# Values estimated by a neural network for possibly hypothetical materials (not first-principles results)

- BaSr2Ga6O12 (Cc, #9), substitutional Sn impurity at the Ga site: ML-r2SCAN with HSE06 band edges (remark: further charges may be stable) (+/0) donor level below the conduction band 0.6 eV